Values estimated by a neural network for real and hypothetical materials

ML-r2SCAN+rVV10 with HSE06 band edges gives P63/mmc MoTe2(0001) on Cmcm DyCl3(001), fit 2 (remark: 4f levels left out) an electron barrier from DyCl3 into MoTe2 of 0.04 eV.
ML-r2SCAN+rVV10 with HSE06 band edges predicts that R-3m RbSmO2(10-14) on I-42d CuInSe2(110), fit 2 (remark: 4f levels left out) has an electron barrier from CuInSe2 into RbSmO2 of 3.00 eV.
ML-r2SCAN+rVV10 with HSE06 band edges gives Na3OCl (110) deposited on CuGaS2 (101) an electron barrier from CuGaS2 into Na3OCl of 1.52 eV.
ML-r2SCAN+rVV10 with HSE06 band edges gives F-43m TiPtGe(100) on I-42d CuAlTe2(001), fit 2 an electron barrier from CuAlTe2 into TiPtGe of -0.54 eV.